Crystal, Symmetry, Method, Mean electron mass [electron masses]
V15P64S, C2, "ML-r2SCAN, without spin-orbit coupling, over all directions", 3
SbCl3, R-3, ML-r2SCAN+rVV10, 1.6
Na2BeSiO4, Pca21, "ML-r2SCAN, without spin-orbit coupling, over all directions", 0.5
GaBa4LiSb4, I222, ML-r2SCAN+rVV10, 0.6
WNi2O6, P-3, ML-r2SCAN+U, 4
BaRb2GeSe4, I-42m, ML-r2SCAN+rVV10, 0.6
Ga2Ba3As4, C2/c, ML-r2SCAN+rVV10, 0.6
Ti2Pt2GaSb, I-42d, ML-r²SCAN, 1.1
Sn3Ag5Tl2Mg4Se3F15, P4/nmm, ML-r²SCAN, 0.4
KCeCu2F8, I422, ML-r2SCAN+U, 6
N14H14BrFO, P1, ML-r2SCAN+rVV10, 7
BiLa3Rb4S8, R-3m, ML-r2SCAN+rVV10, 0.8
NiCu2O3, Pmmn, ML-r²SCAN, 3
PbBaGeO5, C2/c, ML-r²SCAN, 0.4
V2Cs4As2Se3S7, P21/c, ML-r2SCAN+rVV10, 9
ZrPu2Cs2S6, C2/m, ML-r2SCAN+rVV10, 9
RbCrI3, C2/c, ML-r2SCAN+U+rVV10, 4
ZnMgLiPS, P3m1, ML-r²SCAN, 0.3
PtCs2BrCl3, Amm2, ML-r2SCAN+rVV10, 1.0
Pa2ScLuO8, P21/m, ML-r2SCAN+rVV10, 5
Gd2Mo3O12, C2/c, ML-r²SCAN, 4
Rb4Ba2La2As2Au2Se11, P-1, ML-r2SCAN+rVV10, 0.9
Cu3Mn3Ge5S11, I213, ML-r²SCAN, 1.4
Y4Sr2Ba2Te5S5, Iba2, ML-r²SCAN, 0.5
Sb2SiSe7, P1, ML-r2SCAN+rVV10, 0.7
CdSr2O3, C2/c, ML-r²SCAN, 0.4
RaC2SeSO6F6, P-1, ML-r2SCAN+rVV10, 6
MnFePo2, Pccm, ML-r2SCAN+rVV10, 1.9
Ta6PbCs2Cl18, R-3, ML-r²SCAN, 16
PaLiGeTe4, Imma, ML-r²SCAN, 8
NaCsS3, Cmc21, ML-r2SCAN+rVV10, 0.7
Ga3Na4Ge3O12Cl, P2/c, ML-r²SCAN, 0.4